Calculated results with some random noise added

At the approximate HSE06 level, a nearest-neighbor C_{Si}–Si_{C} pair in 4H-carborundum shows a pair binding energy (energy released on pairing) for C_{Si}^{×} + Si_{C}^{•} -> (C_{Si}-Si_{C})^{•} of 2.51 eV.
According to approximate HSE06, a nearest-neighbor B_{Ga}–Be_{Ga} pair in GaAs (gallium monoarsenide) has a pair binding energy (energy released on pairing) for p-type limit, EF = Ev of -0.16 eV.
According to approximate HSE06, Mg on Hf's site next to Ta on Hf's site in HfO2 (Pca21) (remark: some electrons of Mg_Hf–Ta_Hf(-7) may be the host's own; Mg_Hf–Ta_Hf(-7) may not be converged; some electrons of Ta_Hf(-5) may be the host's own; Ta_Hf(-5) may not be converged) has a pair binding energy (energy released on pairing) for n-type limit, EF = Ec of -1.5 eV.
At the approximate HSE06 level, a nearest-neighbor V_{N}–H_{i} pair in sinoite (disilicon dinitride oxide) (remark: v_N–H_i(0) can rearrange into a lower defect; v_N–H_i can rearrange into a lower defect; v_N can rearrange into a lower defect) shows a pair binding energy (energy released on pairing) for V_{N}′ + H_{i}^{•} -> (V_{N}-H_{i})^{×} of 2.8 eV.